Estimated by a model fitted to DFT

| Compound | Functional | Remark | Work per unit area to separate the interface into two free surfaces [J/m²] |
|---|---|---|---|
| P63/mmc Ti2AlN(0001) on P63/mmc Mo2GaC(0001) | surrogate r²SCAN+rVV10 | - | 6.16 |
| MoC (11-20)/MgO (100) junction | surrogate r²SCAN+rVV10 | this method failed a lab check: work of separation | 1.39 |
| Fm-3m Ag(111) on Pm-3m ScAl3(111) | surrogate r²SCAN+rVV10 | - | 2.35 |
| LaSe (100)/hexagonal Co (10-11) junction | surrogate r²SCAN+rVV10 | - | 2.15 |
| Pnma CaTiO3(010) on Pnma YScO3(001) | surrogate r²SCAN+rVV10 | - | 1.6 |
| cubic GeTe (110)/La<sub>2</sub>O<sub>2</sub>Te (103) junction | surrogate r²SCAN+rVV10 | - | 0.54 |
| Fm-3m La(111) on Cmcm InVO4(010) | surrogate r²SCAN+rVV10 | this method failed a lab check: work of separation | 3.71 |
| LaRh (010)/Nb<sub>3</sub>Pt (100) junction | surrogate r²SCAN+rVV10 | - | 2.9 |
| BaAg<sub>5</sub> (10-10)/β-Co (111) junction | surrogate r²SCAN+rVV10 | - | 2.18 |
| Pnma CoB(110) on I4/mmm In(110) | surrogate r²SCAN+rVV10 | - | 2.54 |
| PrMg (110)/TiC (100) junction | surrogate r²SCAN+rVV10 | - | 2.21 |
| Sr<sub>3</sub>SiO (100)/SiGe (110) junction | surrogate r²SCAN+rVV10 | - | 1.48 |
| Cd (0001)/Ti<sub>5</sub>Si<sub>3</sub> (0001) junction | surrogate r²SCAN+rVV10 | - | 2.04 |
| P-3m1 CaMg2As2(10-11) on R-3m Cs2O(10-14) | surrogate r²SCAN+rVV10 | - | 1.15 |
| Ti<sub>2</sub>GaN (0001)/TaB (111) junction | surrogate r²SCAN+rVV10 | - | 4.74 |
| Pd (111)/BaCu<sub>2</sub>O<sub>2</sub> (001) junction | surrogate r²SCAN+rVV10 | this method failed a lab check: work of separation | 1.48 |
| I-42d CuInS2(110) on Cmce BaSiN2(010) | surrogate r²SCAN+rVV10 | - | 0.54 |
| AuSn<sub>4</sub> (001)/rhombohedral GeTe (11-20) junction | surrogate r²SCAN+rVV10 | this method failed a lab check: work of separation | 0.68 |
| YB<sub>4</sub> (110)/Ti<sub>3</sub>InN (100) junction | surrogate r²SCAN+rVV10 | - | 3.86 |
| TbHg (110)/AgInS<sub>2</sub> (101) junction | surrogate r²SCAN+rVV10 | this method failed a lab check: work of separation | 2.06 |
| Lu (10-11)/Sc<sub>2</sub>O<sub>2</sub>S (0001) junction | surrogate r²SCAN+rVV10 | this method failed a lab check: work of separation | 2.22 |
| HfH<sub>2</sub> (101)/Nb<sub>5</sub>Se<sub>4</sub> (110) junction | surrogate r²SCAN+rVV10 | - | 1.46 |
| LaSe (100)/NbO (100) junction | surrogate r²SCAN+rVV10 | - | 2.29 |
| Nb<sub>3</sub>B<sub>2</sub> (111)/ScAl<sub>3</sub> (110) junction | surrogate r²SCAN+rVV10 | - | 3.52 |